Estimates for ideal, clean interfaces

Within estimated r²SCAN+rVV10, Imma BaAg2(011) on Fm-3m PbSe(100) (remark: this method failed a lab check: work of separation) is found to have an ideal work of separation of 0.82 J/m^2.

Within estimated r²SCAN+rVV10, Pt<sub>3</sub>Ge<sub>2</sub> (101) deposited on Nb<sub>3</sub>B<sub>4</sub> (001) is found to have an ideal work of separation of 4.05 J/m^2.

CuS<sub>2</sub> (110) deposited on SrSnO<sub>3</sub> (001) was studied in estimated r²SCAN+rVV10 (remark: this method failed a lab check: work of separation), where its ideal work of separation equals 1.31 J/m^2.

Within estimated r²SCAN+rVV10, PbS (111) deposited on RbLaSe<sub>2</sub> (11-20) is found to have an ideal work of separation of 0.51 J/m^2.

Within estimated r²SCAN+rVV10, V(110) on Y-ended YB2(11−21) (aluminium diboride structure) (remark: this method has passed no lab check, and failed one on pairs that react) is found to have an ideal work of separation of 2.6 J/m^2.

Pt (100) deposited on Fe<sub>3</sub>Al<sub>2</sub>Si<sub>4</sub> (021) was studied in estimated r²SCAN+rVV10, where its ideal work of separation equals 4.98 J/m^2.

ZnO (10-10) deposited on BaAu<sub>2</sub>O<sub>4</sub> (100) was studied in estimated r²SCAN+rVV10, where its ideal work of separation equals 1.68 J/m^2.

Within estimated r²SCAN+rVV10, Ta<sub>2</sub>Se (001) deposited on ScTaO<sub>4</sub> (110) (remark: this method failed a lab check: work of separation) is found to have an ideal work of separation of 0.34 J/m^2.